README: all listed values are machine-learned estimates of what the stated method would give and should not be cited as calculations or measurements. Some random noise has been added.

ML-r2SCAN+rVV10 puts the work of separation (relaxed, with the impurity staying on whichever surface gives the lower energy) for a layer of TiN(001) on a substrate of pseudobrookite-type Ta3N5(110) with an amount of C equivalent to 0.15 ML sandwiched between them (remark: this method failed its lab check) at 1.51 J/m².
The value we adopt for the ML-r2SCAN+rVV10 relaxed film-substrate work of separation of an interface holding 6.8 O atoms per square nanometre between Cr(110) and matlockite-type LaOBr(001) (remark: this method failed a lab check: a work of adhesion's change between two substrates) is 0.7 J/m².
Here the interface segregation energy (referenced to the dopant inside the semiconductor, negative if the best interface site attracts it) for the Ca5Ge3/Ge(001) heterointerface hosting one H atom in an interstitial position (remark: an idealized interface) is given by ML-r2SCAN as -1.4 eV.
The ML-HSE06 functional places the defect-defect binding energy for a single C atom replacing Ge immediately neighbouring Zr on the Ge sublattice in SiGe, ordered as zinc blende (the real alloy is random) (remark: all defects neutral) at 0.81 eV.
This section concerns a film of Au(111) on C40-type TaSi2(11-21) with 6.1e14 Cl atoms per square centimetre at the interface (remark: not checked against measurements), whose work of separation (relaxed separated slabs minus the joined interface, per unit area, with the impurity on its preferred side) in ML-r2SCAN is 0.1 J/m2.
With exchange and correlation described by ML-r2SCAN, the bulk-to-interface segregation energy for a single O interstitial at the buried interface of TiAl (L10)-covered Si(111) (remark: an idealized interface) is -0.6 eV.
